crystal; space group; system; method; result
SnNa₃S₂; P4₂/mnm, No. 136; neutral S vacancy, S-rich; ML-DFT (r2SCAN); formation enthalpy 3.41 eV
Fe₃Cs₂O₄; P1, No. 1; -; ML-r2SCAN+rVV10; ΔHf -1.48 eV per atom
Ir; Fm3̄m, No. 225; palladium dissolved at low concentration; ML-DFT (r2SCAN); heat of solution with respect to the pure elemental solute 0.63 eV
NaMgI3; R3c; (11-23) surface; ML-r2SCAN+rVV10; surface formation energy 0.28 J/m^2